Learned estimates of DFT results for real and hypothetical materials (not first-principles results).

Q: What does ML-r2SCAN+rVV10 give for 2L-Bi₂S₂Se (remark: this method failed a lab check)?
A: The ideal work of separation is 0.280 J m-2.